Surrogate-model predictions

With surrogate r2SCAN, we obtain for N atom at an interstitial site in charge state -3 in SiC (4H) a rate-limiting migration barrier of 2.55 eV. With ML-predicted HSE06, we obtain for N_O–V_O pair in charge state -1 in HfO2 (monoclinic) a migration barrier of 3.36 eV.